Estimates, from a fitted model

For each compound: ML-estimated mean atomic volume [Å^3]; ML-estimated thermal conductivity [W/(cm K)]; ML-estimated volume modulus [GPa]; ML-estimated enthalpy of formation [eV/atom]
FeCuZn2O3S: 13.29, 0.0458, 105, -1.32
Cu3Mn4DyO12: 9.57, 0.0420, 207, -1.85
KTeSO3F3: 16.33, 0.0095, 17.4, -1.89
MoH9C3SCl4: 13.48, 0.0152, 10.6, -0.34
KBaVP2O9: 14.33, 0.0173, 49.4, -2.72
K5CrPd3PtF16: 15.48, 0.0163, 45.0, -2.33
Li2Ta2VO8: 11.05, 0.0195, 116, -2.83
Sc2Ga2Ir: 17.73, 0.151, 116, -0.84
Si4H10O3NBr: 12.94, 0.0170, 13.6, -0.86
EuAl6Pd2Ru2: 16.15, 0.125, 135, -0.70
MgGaSb7W4: 21.3, 0.0365, 112, -0.07
BaBPt3: 17.20, 0.269, 136, -0.67
AlMg2: 20.7, 0.63, 48.4, -0.05
Pr2La2BaCs2S8: 30.2, 0.0079, 39.4, -2.23
ZnZrCH5N: 9.23, 0.0246, 55, -0.40
Ag5K: 21.5, 0.82, 59, -0.03